{"formula": "Sr-Ca-Ga compound SrCa3Ga8", "sg": "R3m, no. 160", "xc": "ML-r2SCAN", "solar absorptance αs (opaque) [%]": 28}
{"formula": "La4PSeC2", "sg": "P2/m, no. 10", "xc": "ML-r2SCAN+rVV10", "solar absorptance αs (opaque) [%]": 66}
{"formula": "Hf-Mg-Cu compound Hf4MgCu", "sg": "P4/mmm, no. 123", "xc": "ML-r2SCAN", "solar absorptance αs (opaque) [%]": 43}
{"formula": "La-Ir-Al compound La3Ir4Al4", "sg": "C2/m, no. 12", "xc": "ML-r2SCAN", "solar absorptance αs (opaque) [%]": 43}
{"formula": "Ag4In4Al4Sc3Y3", "sg": "P2_1, no. 4", "xc": "ML-r2SCAN", "solar absorptance αs (opaque) [%]": 44}
{"formula": "Ca3Fe3Ge2", "sg": "P-6m2", "xc": "ML-r2SCAN", "solar absorptance αs (opaque) [%]": 50}
{"formula": "Ba2Au4BiAl3", "sg": "P-4m2", "xc": "ML-r2SCAN+rVV10", "solar absorptance αs (opaque) [%]": 36}
{"formula": "Mg-Ni-Rh compound Mg20Ni3Rh2", "sg": "I4/mmm, no. 139", "xc": "ML-r2SCAN", "solar absorptance αs (opaque) [%]": 29}